Estimates, from a fitted model

For each compound: ML-estimated longitudinal acoustic velocity [km/s]; ML-estimated thermal conductivity λ [W/(cm K)]
Ba8MgMn3As6P2, 3.7, 0.0102
Cu3 W1, 4.7, 0.268
PN, 7.6, 0.480
Ba1 Ca1 Ge2 O6, 5.3, 0.0227
F5 Li2 Lu1, 4.8, 0.0285
BaSrZrSnO6, 6.7, 0.0357
K2 Mo2 S7, 3.2, 0.0156
Ni4Sb9.5Sn2.5, 4.2, 0.182
CaTi2Cr2CuTe7, 3.6, 0.0090
Hf1 Ir2, 4.7, 0.116
Zr2AlC0.2N0.8 (P63/mmc), 7.0, 0.209
Ge1 Ni1 O3, 7.3, 0.097
Al3 In1 N4, 9, 0.201
CuInSe1.89Te0.11, 4.0, 0.0347
NiInTe2, 3.1, 0.0347
As6 Ca2 Eu1 Fe6, 4.2, 0.0221
Mg1.98Zn0.02Si0.44Sn0.55Bi0.01, 5.7, 0.0348
C1 Sb1 Sc3, 6.6, 0.145
AsH3, 2.7, 0.054
F6 Se1, 2.2, 0.0147
KAg4Se3, 2.9, 0.00338
Y0.98La0.02B2 (P6/mmm), 8, 0.436
Br7 Cs2 Hg1 Li3, 2.2, 0.00333
I3 Li1 Tl2, 2.1, 0.00279
K8Mg16.79Cu1.21Sb28, 3.5, 0.0127
Mg1 Sn1 Te2, 3.3, 0.0105
ZrSeSb, 4.7, 0.053
Fe0.88Ni0.12, 5.6, 0.60
F5 Sb1, 3.1, 0.0257
Mn5Si0.58P0.42B2, 7.0, 0.090
Al5 Fe3 S12, 5.9, 0.0254
Mg0.5Dy0.24Y2.76SiS7, 5.4, 0.0115